Estimates, from a fitted model

For each compound: ML-estimated band gap [eV]; ML-estimated melting point [K]; ML-estimated formation enthalpy [eV/at.]; ML-estimated Debye temperature [K]
SnO0.99Ag0.01: 1.06 1200 -1.46 315
Al$_{0.04}$B$_{0.96}$P: 2.14 2200 -0.54 925
Rb$_3$Sb$_{1.28}$Bi$_{0.72}$Cl$_9$ (P321): 2.67 800 -1.54 160
NaNb$_3$(YS$_3$)$_4$: 1.24 1600 -1.78 309
Ca$_6$Al$_2$SnSe$_{11}$: 2.38 1400 -1.65 236
Cr$_{1.887}$Cu$_{0.113}$O$_3$: 2.51 2200 -2.29 653
Zn$_{0.61}$Ga$_{0.7}$P$_{0.39}$S$_{0.3}$: 1.64 1100 -0.48 313
MnGe$_2$P$_2$S$_6$: 2.10 910 -0.48 252
Na2PbO3: 2.60 1300 -1.49 351
Nb2K3TlS12: 1.94 890 -0.89 211
LaCo$_{0.93}$Nb$_{0.07}$O$_3$: 0.62 2000 -2.65 414
Na0.75K0.25SmP2S6: 2.71 1100 -1.12 242
CuInS$_{0.41}$Se$_{1.59}$: 1.07 1200 -0.53 228
BaS0.7Se0.3: 3.51 2100 -2.39 230
Cd$_{0.5}$Pb$_{0.5}$I$_2$: 2.72 660 -0.64 109
Pb$_{1.9}$Sr$_{0.1}$CuFe$_2$O$_6$: 1.75 1300 -1.40 288
Sr$_3$Eu$_2$Zr$_3$Ti$_2$O$_{16}$: 2.65 2200 -3.58 492
SbS: 1.29 870 -0.27 202
Sc5TlSe8: 1.21 1700 -1.72 256
Ca$_2$OsZnO$_6$: 0.77 1600 -2.22 417
Na0.2Ag1.8S: 1.05 1100 -0.23 167
CsFe$_2$CuSe$_4$ (Cmcm): 0.64 1100 -0.64 175
AgRhSe$_2$: 0.52 1200 -0.35 185
RbB$_3$P$_2$S$_{10}$: 3.45 760 -0.60 240